Rough figures, taken from calculations and perturbed at random

Formula, Symmetry, System, Functional, Remark, Result
InGaZnO4, -, "mobile interstitial Au, q = +1, ordered crystalline", approximate r2SCAN, "r2SCAN's barrier changed by +0.31 eV from the smaller supercell to the larger, so it may not be converged in the cell's size", energy barrier for diffusion (excluding formation) (along [0 1 0]) 0.98 eV
GaAs, F-43m, "Zn_int with charge 0, zinc-blende", approximate HSE06, -, diffusion barrier (in all three dimensions) 1.27 eV